Machine-learning estimates, not calculations

Q: What does ML-r2SCAN give for W in interstitial configuration in charge state 0 in monoclinic ZrO2?
A: The kinetic barrier to long-range diffusion is 2.76 eV.

Q: What does estimated r2SCAN give for B(i) in Ir (Fm-3m) (fcc)?
A: The energy barrier for diffusion (excluding formation) is 1.27 eV.